Surrogate-model predictions

With surrogate r2SCAN+rVV10, we obtain for P-62m TaN(10-10) on P4/mbm Hf3Ge2(100) a work of separation of 3.96 J/m².
With surrogate r2SCAN+rVV10, we obtain for the NiMnSb(111)/Ge(111) interface (remark: this method failed a lab check: work of separation) a work of separation of 2.78 J/m².
Calculations on the interface between Cu(001) and Y2SiO5(001) (X2 oxyorthosilicate type) with surrogate r2SCAN+rVV10 (remark: this method failed a lab check: a work of adhesion's change between two substrates) yield a work of separation of 1.03 J/m².
Calculations on Pnma YCuS2(100) on P63/mmc LaSeF(10-10) with surrogate r2SCAN+rVV10 yield a work of separation of 0.65 J/m².
Calculations on the LaAsTe(001)/Li2S(110) interface with surrogate r2SCAN+rVV10 yield a work of separation of 0.58 J/m².
With surrogate r2SCAN+rVV10, we obtain for the BaNiO3(11-20)/Ca3SnO(100) interface a work of separation of 1.71 J/m².
Calculations on the LaTe(100)/Ti3O(0001) interface with surrogate r2SCAN+rVV10 yield a work of separation of 1.83 J/m².
With surrogate r2SCAN+rVV10, we obtain for Cmcm ZrSi2(001) on Fm-3m Ac(100) a work of separation of 2.05 J/m².
Calculations on the YZn(100)/ScPt(110) interface with surrogate r2SCAN+rVV10 yield a work of separation of 2.45 J/m².
With surrogate r2SCAN+rVV10, we obtain for the TiCoSb(110)/WS2(0001) interface a work of separation of 0.62 J/m².
Calculations on the FeNi(101)/As2Se3(010) interface with surrogate r2SCAN+rVV10 (remark: this method failed a lab check: work of separation) yield a work of separation of 1.78 J/m².
With surrogate r2SCAN+rVV10, we obtain for the Ta2AlC(0001)/Pt2B(0001) interface a work of separation of 6.26 J/m².